Surrogate-model predictions

- ferroelectric orthorhombic HfO2, (Ba_Hf + Ta_Hf) complex: ML-estimated HSE06 (remark: shallow levels aren't counted) transition level (+1/-1) above Ev 1.35 eV